Estimates from a network trained on simulations for real and hypothetical materials:

| Formula | Symmetry | Case | Method | Remark | Result |
|---|---|---|---|---|---|
| KSbTe2 | C2/c | O on Te's site | ML-r2SCAN with HSE06 band edges | further charges may be stable | (+1/0) charge transition level above the VBM 0.09 eV |
| K2CaP2O7 | P21/c | - | ML-HSE06 | - | ion-clamped dielectric constant 2.34 |
| amorphous Sr86W9Ge5 oxide | - | - | ML-r2SCAN+rVV10 | a learned potential made the glass | formation energy -2.90 eV atom⁻¹ |
| amorphous Ta84C11Si5 oxide | - | - | ML-r2SCAN+rVV10 | a learned potential made the glass | mass density (ρ) 6.79 g cm⁻³ |
| Al0.9375Ga0.0625N/In0.375Al0.625N on Al0.3125Ga0.6875N(0001) | - | - | ML-HSE06 with spin–orbit coupling | this method failed a lab check | valence band offset of the first layer with respect to the second layer -0.67 eV |
| cubic ScB12(100) on monoclinic Rb2PaF7(11-1) | - | - | ML-r2SCAN+rVV10 with HSE06 band edges | this method failed a lab check | electron injection barrier 0.57 eV |
| Sc5Si3 on AlAs(001) | - | - | ML-r²SCAN | - | interfacial energy γ -0.02 J m⁻² |
| a-Sr0.63Y0.37O1.19 | - | - | ML-r2SCAN+rVV10 | a learned potential made the glass | Young modulus 65 GPa |
| amorphous As8Ge6S86 | - | - | ML-r2SCAN+D3 | a learned potential made the glass | formation energy -0.02 eV atom⁻¹ |
| orthorhombic molybdenum hemicarbide | - | - | ML-r²SCAN | - | estimated band gap 0.00 eV |
| LiAgF6(01-12) surface | R-3 | from the bulk band edges | ML-HSE06 | - | ionization potential 11.09 eV |
| Tl4Zn3F10 | I4/mmm | (112) surface | ML-r2SCAN+rVV10 | - | surface energy σ 0.50 J m⁻² |
| WO3(001) (monoclinic tungsten trioxide type)–Al3Sc(111) interface | - | - | ML-r2SCAN+rVV10 with HSE06 band edges | - | electron injection barrier -0.01 eV |
| AlTl2SbI4Br4 | P21/c | - | ML-r2SCAN+rVV10 | - | effective mass of a hole (m*h) 1.81 mₑ |
| Mn2ISi | Fm-3m | - | ML-r2SCAN, from the Fermi surface | - | mean plasma frequency 3.29 eV |
| Si0.1875Ge0.8125/Si0.25Ge0.75 on InP(001) | - | - | ML-HSE06 with spin–orbit coupling | this method failed a lab check | conduction band offset of the second layer with respect to the first layer -0.02 eV |
| LiBa3Cu5Ag(0 1 1) surface | P21/m | - | ML-r²SCAN | - | electron work function 2.29 eV |
| Mo3Pt24Rh8W | P42/mnm | - | ML-r²SCAN | - | formation energy from the elements -0.18 eV atom⁻¹ |
| interface of GaP with AlP1−xSbx (x = 0.0625) on GaAs(001) | - | - | ML-HSE06 with spin–orbit coupling | this method failed a lab check | conduction band offset of the second layer with respect to the first layer -0.32 eV |
| W(110) on NaF(001) (rock salt structure) | - | - | ML-r2SCAN+rVV10 | this method failed a lab check | reversible work per unit area to separate the interface into two free surfaces 0.42 J m⁻² |
| bilayer TcSe3F | - | - | ML-r2SCAN+rVV10 | this method failed a lab check | energy per unit area required to separate the layers 0.304 J m⁻² |
| Si8TeSe3S3O9 | I-42m | - | ML-r2SCAN+rVV10 | - | formation energy from the elements -1.93 eV atom⁻¹ |
| C2H5Se2Cl | Cmc21 | - | ML-r2SCAN+rVV10 | - | formation energy from the elements -0.17 eV atom⁻¹ |
| a-Hf0.47Ge0.11Se0.42 | - | - | ML-r2SCAN+rVV10 | a learned potential made the glass | formation energy -1.07 eV atom⁻¹ |